SrMg14Ga2CoO19 [P2/c, monoclinic]; ML-r²SCAN+U (remark: without LO-TO splitting); top zone-centre optical mode 680 1/cm
LiCrO2 [Pnma]; ML-r2SCAN meta-GGA (remark: without LO-TO splitting); top zone-centre optical mode 700 1/cm